Estimated by a model fitted to DFT

PtIn2(111) grown on HfIr3(110) by ML-r2SCAN+rVV10 → work of separation W_sep 3.43 J/m2
CuAu(101)/NiSi(011) interface by ML-r2SCAN+rVV10 (remark: this method has passed no lab check, and failed one on pairs that react) → work of separation W_sep 2.61 J/m2
Fm-3m ErAs(100) on Pa-3 RuS2(100) by ML-r2SCAN+rVV10 (remark: this method failed a lab check: work of separation) → work of separation W_sep 1.54 J/m2
Y2C(0001) grown on bcc W(110) by ML-r2SCAN+rVV10 → work of separation W_sep 3.21 J/m2
SrAgP(10-12) grown on RbLaO2(0001) by ML-r2SCAN+rVV10 → work of separation W_sep 0.23 J/m2
Pt(001)/CaF2(111) interface by ML-r2SCAN+rVV10 (remark: this method failed a lab check: a work of adhesion's change between two substrates) → work of separation W_sep 0.47 J/m2
Cmm2 V2MoO8(010) on P-3m1 SrMg2As2(0001) by ML-r2SCAN+rVV10 → work of separation W_sep 1.33 J/m2
HgIn(01-12) grown on InS(010) by ML-r2SCAN+rVV10 (remark: this method failed a lab check: work of separation) → work of separation W_sep 0.68 J/m2
HoHg(100) grown on RbHoSe2(0001) by ML-r2SCAN+rVV10 (remark: this method failed a lab check: work of separation) → work of separation W_sep 0.33 J/m2
Ir2Si(010) grown on Mg(10-10) by ML-r2SCAN+rVV10 → work of separation W_sep 3.11 J/m2
P42/mnm RuO2(100) on Fm-3m NbN(100) by ML-r2SCAN+rVV10 → work of separation W_sep 3.15 J/m2
P-421c Pd4Se(001) on Fm-3m PmPo(100) by ML-r2SCAN+rVV10 → work of separation W_sep 2.53 J/m2
CuAl2(101) grown on ThN(100) by ML-r2SCAN+rVV10 → work of separation W_sep 1.97 J/m2
PaN(111) grown on KAuO2(001) by ML-r2SCAN+rVV10 (remark: this method failed a lab check: work of separation) → work of separation W_sep 0.63 J/m2
C2/m TaSb2(001) on Fm-3m TiC(100) by ML-r2SCAN+rVV10 → work of separation W_sep 2.42 J/m2
CrB(010) grown on Ir(111) by ML-r2SCAN+rVV10 → work of separation W_sep 5.64 J/m2
Bi2OS2(001) grown on AgIn5Se8(001) by ML-r2SCAN+rVV10 → work of separation W_sep 0.38 J/m2
AgAlO2(10-10) grown on RbO(001) by ML-r2SCAN+rVV10 → work of separation W_sep 0.43 J/m2
Hf2Si(211) grown on Mo2GaC(10-12) by ML-r2SCAN+rVV10 → work of separation W_sep 3.58 J/m2
ZrTe2(0001) grown on ZnSnP2(110) by ML-r2SCAN+rVV10 (remark: this method failed a lab check: work of separation) → work of separation W_sep 0.25 J/m2
Fm-3m TiN(100) on Cmcm SnSe(010) by ML-r2SCAN+rVV10 (remark: this method failed a lab check: work of separation) → work of separation W_sep 0.98 J/m2
MnTe(0001) grown on UO2F2(0001) by ML-r2SCAN+rVV10 → work of separation W_sep 0.35 J/m2
SbI3(0001) grown on cubic GeTe(111) by ML-r2SCAN+rVV10 → work of separation W_sep 0.33 J/m2
Ti3AlC(100) grown on KBr(100) by ML-r2SCAN+rVV10 (remark: this method failed a lab check: work of separation) → work of separation W_sep 0.45 J/m2